{"formula": "Pt2Si on CdSe(000-1)", "xc": "ML-DFT-r2SCAN", "specific interface energy γi [J/m²]": 1.10}
{"formula": "NbN/ZnTe(110) metal-semiconductor junction", "xc": "ML-DFT-r2SCAN", "specific interface energy γi [J/m²]": 0.59}
{"formula": "ZrGe2/c-BN(110) metal-semiconductor junction", "xc": "ML-DFT-r2SCAN", "specific interface energy γi [J/m²]": 2.77}
{"formula": "BeCu/α-Ga2O3(0001) metal-semiconductor junction", "xc": "ML-DFT-r2SCAN", "specific interface energy γi [J/m²]": -2.96}
{"formula": "NiAs2/InAlAs2(110) metal-semiconductor junction", "xc": "ML-DFT-r2SCAN", "specific interface energy γi [J/m²]": 0.95}
{"formula": "NbC/GaN(0001) metal-semiconductor junction", "xc": "ML-DFT-r2SCAN", "specific interface energy γi [J/m²]": -0.08}
{"formula": "Pt2Si on BP(001)", "xc": "ML-DFT-r2SCAN", "specific interface energy γi [J/m²]": 0.97}
{"formula": "Rh2Si/β-Ga2O3(001) metal-semiconductor junction", "xc": "ML-DFT-r2SCAN", "specific interface energy γi [J/m²]": 1.53}
{"formula": "Ca/BeTe(110) metal-semiconductor junction", "xc": "ML-DFT-r2SCAN", "specific interface energy γi [J/m²]": -3.02}
{"formula": "ZrCr2 on AlSb(001)", "xc": "ML-DFT-r2SCAN", "specific interface energy γi [J/m²]": 0.36}
{"formula": "AuCu/3C-SiC(100) metal-semiconductor junction", "xc": "ML-DFT-r2SCAN", "specific interface energy γi [J/m²]": 1.25}
{"formula": "TiN/Si(100) metal-semiconductor junction, with segregated Ca", "xc": "ML-DFT-r2SCAN", "specific interface energy γi [J/m²]": 1.48}
{"formula": "ScPd3/InAlAs2(001) metal-semiconductor junction", "xc": "ML-DFT-r2SCAN", "specific interface energy γi [J/m²]": 0.45}
{"formula": "HfRu/AlGaAs2(110) metal-semiconductor junction", "xc": "ML-DFT-r2SCAN", "specific interface energy γi [J/m²]": 1.07}
{"formula": "TiRe on c-BN(110)", "xc": "ML-DFT-r2SCAN", "specific interface energy γi [J/m²]": 3.07}
{"formula": "TaN/β-Ga2O3(100) metal-semiconductor junction", "xc": "ML-DFT-r2SCAN", "specific interface energy γi [J/m²]": -2.53}
{"formula": "HfC/AlGaAs2(001) metal-semiconductor junction", "xc": "ML-DFT-r2SCAN", "specific interface energy γi [J/m²]": 0.85}
{"formula": "NbIr/Ga2AsSb(001) metal-semiconductor junction", "xc": "ML-DFT-r2SCAN", "specific interface energy γi [J/m²]": 0.91}
{"formula": "Sr/F-terminated diamond(111) metal-semiconductor junction", "xc": "ML-DFT-r2SCAN", "specific interface energy γi [J/m²]": -6.30}
{"formula": "PtGe on diamond(001)", "xc": "ML-DFT-r2SCAN", "specific interface energy γi [J/m²]": 4.21}
{"formula": "IrSn/Ge(110) metal-semiconductor junction", "xc": "ML-DFT-r2SCAN", "specific interface energy γi [J/m²]": 0.48}
{"formula": "RuB2/Si(110) metal-semiconductor junction", "xc": "ML-DFT-r2SCAN", "specific interface energy γi [J/m²]": 0.97}
{"formula": "Ti3Pt5/AlGaAs2(110) metal-semiconductor junction", "xc": "ML-DFT-r2SCAN", "specific interface energy γi [J/m²]": 0.84}
{"formula": "RuO2/GaP(110) metal-semiconductor junction", "xc": "ML-DFT-r2SCAN", "specific interface energy γi [J/m²]": -2.48}